Surrogate-model predictions

We ran surrogate r2SCAN+rVV10 on a D03 Fe<sub>3</sub>Al (111)/orthorhombic Ru<sub>5</sub>Si<sub>3</sub> (010) stack and found that its work of separation is 4.4 J/m².
We ran surrogate r2SCAN+rVV10 on a fluorite-type NiSi<sub>2</sub> (111)/D88 Ti<sub>5</sub>Si<sub>3</sub> (0001) stack and found that its work of separation is 3.2 J/m².
We ran surrogate r2SCAN+rVV10 on a cubic TaIr<sub>3</sub> (110)/trigonal La<sub>2</sub>O<sub>2</sub>S (0001) stack (remark: this method failed a lab check: work of separation) and found that its work of separation is 1.8 J/m².
When Im-3m Na(110) on R-3m Ti5Al2C3(0001) is calculated with surrogate r2SCAN+rVV10, the work of separation is 1.2 J/m².
When a hcp Os (10-10)/α-Al (100) stack is calculated with surrogate r2SCAN+rVV10, the work of separation is 4.6 J/m².
When a body-centered tetragonal In (001)/tetragonal MoO<sub>2</sub> (001) stack is calculated with surrogate r2SCAN+rVV10, the work of separation is 1.1 J/m².
We ran surrogate r2SCAN+rVV10 on a hexagonal Be (10-10)/hexagonal AlN (11-20) stack (remark: this method failed a lab check: work of separation) and found that its work of separation is 2.1 J/m².
When Pd(111) on YB2(10−11) (aluminium diboride structure) is calculated with surrogate r2SCAN+rVV10 (remark: this method has passed no lab check, and failed one on pairs that react), the work of separation is 3.9 J/m².